{"formula": "(100)-oriented B2 Ni3 Rh1 surface", "sg": "C2/m", "xc": "ML-PBEsol", "work function Φ [eV]": 5.06}
{"formula": "Mg1 Mn1 O4 Sc1", "sg": "Imm2", "xc": "ML-HSE06", "estimated E_gap [eV]": 2.70}
{"formula": "Ca1 Pd1 Si1", "sg": "P6₃/mmc", "xc": "ML-r2SCAN", "bulk elastic modulus [GPa]": 77}
{"formula": "V3Sb", "sg": "P63/mmc", "case": "(21-30) surface", "xc": "ML-r2SCAN+rVV10", "work function Φ [eV]": 4.33}
{"formula": "amorphous SiO2/HfO2 with an oxide layer of 50% Ce and 50% Ho, at 10.9×10¹⁴ cations/cm²", "xc": "ML-r2SCAN", "remark": "a learned potential made the glass; this method failed a lab check; the HfO2 is largely crystalline", "change in threshold voltage [V]": -0.425}
{"formula": "monolayer PdS2 on Cu(110)", "xc": "ML-r2SCAN+rVV10", "work of adhesion W_adh for rigid separation [J m-2]": 1.32}
{"formula": "C₁₈H₂₄N₆O₆S₂", "sg": "P1̄", "xc": "ML-r2SCAN+rVV10", "hole effective mass [mₑ]": 9.9}
{"formula": "a-Hf₀.₇₄Sb₀.₁₉S₀.₀₇", "xc": "ML-r2SCAN with HSE06's shift", "remark": "a learned potential made the glass; this method failed a lab check", "estimated E_g (Tauc) [eV]": 2.61}